Learned estimates of DFT results for possibly hypothetical materials (not simulated directly):

[an ML model of a dielectric-dependent hybrid with spin–orbit coupling] β-Al0.75In0.5Ga0.75O3–β-Al1.5In0.25Ga0.25O3 heterointerface, strained to β-Ga2O3 (001) (remark: this method failed a lab check): hole barrier from the first layer into the second = 0.41 eV
[an ML model of a dielectric-dependent hybrid with spin–orbit coupling] CaTiO3–CaSnO3 heterointerface, strained to LaScO3 (001) (remark: this method failed a lab check): hole barrier from the first layer into the second = 0.93 eV
[an ML model of a dielectric-dependent hybrid with spin–orbit coupling] β-Al0.25In0.25Ga1.5O3–β-In0.25Ga1.75O3 heterointerface, strained to β-Ga2O3 (001) (remark: this method failed a lab check): hole barrier from the first layer into the second = 0.01 eV
[an ML model of a dielectric-dependent hybrid with spin–orbit coupling] AgNbO3–PbTiO3 heterointerface, strained to SrTiO3 (001) (remark: this method failed a lab check): hole barrier from the first layer into the second = -0.23 eV